Rough figures, taken from calculations and perturbed at random.

Turning to a P–H defect pair (P_Si–H_i) in hafnon (hafnium orthosilicate) (remark: the host may rearrange around P_Si–H_i(-6); some electrons of P_Si–H_i(-6) may be the host's own; P_Si–H_i(-6) may not be converged; some electrons of P_Si(-5) may be the host's own; P_Si(-5) may not be converged), the approximate HSE06 E_b ((P_Si-H_i)^6- formed from P_Si^5- + H_i^-, positive = bound) amounts to about 0.4 eV.
Using approximate HSE06, we find that the solute partitioning energy from silicon into Si0.75Ge0.25 for the H interstitial at the interface between Si0.75Ge0.25 and the Si(110) substrate (1.19·10¹⁴ at./cm²) (remark: the alloy is an ordered stand-in) is about 0.0 eV.
The approximate r²SCAN (Ansatz, on a learned potential's structure, coarse mesh) result for the segregation energy per defect of a Σ13(510) W grain boundary with P at interstitial site 1 is about -3.1 eV.
Within the approximate r²SCAN+rVV10 approximation, the ideal work of separation (W_sep) for B2 TiTc(100)/cubic LaTe(100) takes the value about 2.2 J m⁻².
For orthorhombic GeS(100) with a hexagonal Tm(10-10) overlayer (remark: this method failed a lab check: a barrier's change between two metals on one substrate; 4f levels left out), approximate r²SCAN+rVV10 with HSE06 band edges gives the Schottky barrier to the valence band as about 0.92 eV.
The E_b ((Ga_Sn-Ta_Sn)^0 formed from Ga_Sn^- + Ta_Sn^+, positive = bound) for a Ga–Ta defect pair (Ga_Sn–Ta_Sn) in rutile stannic oxide (P42/mnm, tetragonal), according to approximate HSE06, is 0.47 eV.
What does approximate r²SCAN give for the highest transition state energy for dopant hopping of Ru migration by the vacancy mechanism in Ti (P63/mmc, hcp, on Ti's site, paired with a vacancy of Ti)? 0.45 eV.
For a system consisting of a PtSTe/TiNBr van der Waals heterostructure (remark: unreliable, as it has next to no gap; this method failed a lab check: barrier for holes), the approximate r²SCAN+rVV10 with HSE06 band edges VBM of TiNBr relative to PtSTe is -0.9 eV.
Modelling a Cd–Mn defect pair (Cd_Ga–Mn_Ga) in wurtzite gallium(III) nitride with approximate HSE06, one finds that the E_b (neutral pair from neutral constituents, positive = bound) is 1.4 eV.
Based on approximate r²SCAN, the migration energy in the (0 0 1) plane for Ta migration by the interstitial mechanism in ZnO (P63mc, wurtzite, charge +5) (remark: In r2SCAN a form with the displaced host atom further from the guest, or the host further rearranged, lies up to 0.8 eV below the lowest compact form) is estimated at about 1.0 eV.
The metastable (3+/2+) level's depth below the conduction band minimum for a C–Ge defect pair (C_O–Ge_Ga) in monoclinic gallia, according to approximate HSE06, is 1.84 eV.
With exchange and correlation described by approximate r²SCAN, the impurity-vacancy binding energy (positive for attraction) for vanadium migration by the vacancy mechanism in Nb (Im-3m, bcc, on Nb's site, paired with a vacancy of Nb) is 0.12 eV.
The CBM of Sb2Se3 relative to CeO2 obtained with approximate r²SCAN+rVV10 with HSE06 band edges for Pnma Sb2Se3(101) on Fm-3m CeO2(110) is -1.51 eV.
